Surrogate-model predictions

ML-r2SCAN+rVV10 gives the CdAs2O6 (10-12)/CaO (100) interface a work per unit area to separate the interface into two free surfaces of 1.1 J/m².
ML-r2SCAN+rVV10 predicts that the tetragonal ZrO2 (100)/ScPtSb (110) interface has a work per unit area to separate the interface into two free surfaces of 1.6 J/m².
ML-r2SCAN+rVV10 gives Pm-3m LaPd3(111) on R-3m SnSb2Te4(0001) (remark: this method failed a lab check: work of separation) a work per unit area to separate the interface into two free surfaces of 1.3 J/m².
ML-r2SCAN+rVV10 gives the CrB4 (101)/Al (110) interface a work per unit area to separate the interface into two free surfaces of 2.4 J/m².
ML-r2SCAN+rVV10 predicts that the ZrRu (110)/FeSi (110) interface (remark: this method failed a lab check: work of separation) has a work per unit area to separate the interface into two free surfaces of 4.4 J/m².
ML-r2SCAN+rVV10 gives the Ag2BaSnS4 (001)/CdUO4 (010) interface a work per unit area to separate the interface into two free surfaces of 0.5 J/m².
ML-r2SCAN+rVV10 predicts that the YCu5 (11-21)/AuZn (110) interface has a work per unit area to separate the interface into two free surfaces of 2.9 J/m².
ML-r2SCAN+rVV10 predicts that the Tl (10-11)/Ge4As2Te7 (0001) interface (remark: this method failed a lab check: work of separation) has a work per unit area to separate the interface into two free surfaces of 0.5 J/m².
ML-r2SCAN+rVV10 gives the CdP2 (010)/ScNbO4 (010) interface a work per unit area to separate the interface into two free surfaces of 0.6 J/m².
ML-r2SCAN+rVV10 gives I4/mcm Ta2Ni(110) on Fm-3m Ir(111) a work per unit area to separate the interface into two free surfaces of 6.2 J/m².
ML-r2SCAN+rVV10 predicts that the CoSi (100)/NbO (100) interface has a work per unit area to separate the interface into two free surfaces of 4.3 J/m².
ML-r2SCAN+rVV10 gives I4/m Ti5Se4(110) on R-3m RbPrSe2(10-11) (remark: this method failed a lab check: work of separation) a work per unit area to separate the interface into two free surfaces of 0.4 J/m².
ML-r2SCAN+rVV10 gives Ca (001) on top of orthorhombic perovskite-type LaInO3 (010) (remark: this method failed a lab check: a work of adhesion's change between two substrates) a reversible work per unit area to separate the interface into two free surfaces of 3.4 J/m².
ML-r2SCAN+rVV10 gives the 4H SiC (10-10)/Na2Te (111) interface a work per unit area to separate the interface into two free surfaces of 0.8 J/m².
ML-r2SCAN+rVV10 predicts that the TaMoN (001)/Ti2GaN (0001) interface has a work per unit area to separate the interface into two free surfaces of 3.4 J/m².
ML-r2SCAN+rVV10 predicts that the ScGe2 (021)/fcc Co (110) interface has a work per unit area to separate the interface into two free surfaces of 3.5 J/m².
ML-r2SCAN+rVV10 gives the Th3Sb4 (110)/Si3Ge (112) [diamond structure (110)] interface a work per unit area to separate the interface into two free surfaces of 1.7 J/m².
ML-r2SCAN+rVV10 gives the NbRu (101)/BaSiN2 (010) interface (remark: this method failed a lab check: work of separation) a work per unit area to separate the interface into two free surfaces of 1.5 J/m².
ML-r2SCAN+rVV10 predicts that Ga (010) on top of fluorite-type CdF2 (111) (remark: this method failed a lab check: a work of adhesion's change between two substrates) has a reversible work per unit area to separate the interface into two free surfaces of 1 J/m².
ML-r2SCAN+rVV10 predicts that the Co2Si (100)/Be (10-10) interface has a work per unit area to separate the interface into two free surfaces of 5.1 J/m².
ML-r2SCAN+rVV10 gives the ThTe (110)/CuMnAs (001) interface a work per unit area to separate the interface into two free surfaces of 2.3 J/m².
ML-r2SCAN+rVV10 gives the Nb3Ge (111)/Bi2Ru2O7 (111) interface a work per unit area to separate the interface into two free surfaces of 3.9 J/m².
ML-r2SCAN+rVV10 gives Fm-3m Al(111) on R-3 CaPdF6(01-12) (remark: this method failed a lab check: work of separation) a work per unit area to separate the interface into two free surfaces of 4.6 J/m².
ML-r2SCAN+rVV10 predicts that P63/mmc WSe2(0001) on P63/mmc BaNiO3(10-10) has a work per unit area to separate the interface into two free surfaces of 0.3 J/m².